# Estimates from a network trained on simulations (not first-principles results)

With ML-r²SCAN, quasi-harmonic to first order, we obtain for Al4RhLa (Cmcm, no. 63) a mean linear thermal expansion at 300 K by r2SCAN of 11.2 10⁻⁶/K.
Calculations on ThSc2N3 (Immm, no. 71) with ML-r²SCAN, quasi-harmonic to first order yield a mean linear thermal expansion at 300 K by r2SCAN of 7.9 10⁻⁶/K.
Calculations on Zn3SeS2 (Imm2) with ML-DFT (r2SCAN) yield a mean linear thermal expansion at 300 K of 7.5 ppm/K.
Calculations on CaFe2O7B2 (R-3c, no. 167) with ML-DFT (r2SCAN) yield a mean linear thermal expansion at 300 K of 3.3 ppm/K.